Estimates, from a fitted model

# ML-estimated fundamental band gap [eV]; ML-estimated volume per atom [Å³ per atom]; ML-estimated Debye temperature [kelvin]; ML-estimated zero-frequency dielectric constant; ML-estimated melting point T_m [K]
K2TiTeO6 [Pnn2]: 3.08, 13.03, 525, 32.8, 1516
RbY2SbS7: 2.21, 25.8, 236, 12.9, 1172
NbAg2P1.98As0.02S8: 1.68, 21.5, 214, 11.4, 960
BeAg2SiS4 [I-4]: 3.51, 18.92, 297, 8.2, 1219
V3Zn4AgO12: 2.35, 12.25, 406, 10.9, 1247
TiRhSb: 1.44, 18.61, 332, 25.1, 1792
Ba2ZnCu2(SO)2 [#139]: 2.57, 17.39, 293, 18.0, 1494
MoSe2Br12: 1.88, 32.0, 124, 7.2, 431
InSb0.4P0.6: 0.60, 28.7, 247, 15.0, 985
CsCeCdS3: 2.67, 29.9, 192, 10.8, 1502
AuS0.97Te0.03: 1.10, 21.3, 139, 13.7, 843
Tl2ZrGe3O9: 3.91, 15.57, 331, 15.3, 1363
CsYbTi3O8: 3.21, 13.88, 410, 31.2, 1960
LiY0.5Sb0.5S2: 1.88, 20.7, 308, 32.3, 1268
Ho1.88Yb0.12Ti2O7: 3.52, 11.70, 523, 79, 2194
Gd0.97Sc1.03S3 [Cmcm]: 1.97, 21.1, 321, 22.3, 1760
AgAl4BS8: 3.43, 20.5, 323, 7.9, 1271
Na5BiTa4O12.88S1.12 [P-1]: 2.84, 13.92, 351, 36.4, 1346
TiOSe: 0.51, 17.16, 298, 36.5, 1490
SiSbSe3: 1.18, 26.5, 201, 26.9, 887
InRuO3: 0.65, 11.25, 416, 16.1, 1657
Sn0.45Si0.55As: 0.69, 22.8, 247, 21.1, 959
Rb2Na2CdGe2Se7: 2.30, 29.6, 172, 8.8, 897
Nb2Cs3CuSe12: 1.26, 31.1, 149, 9.4, 988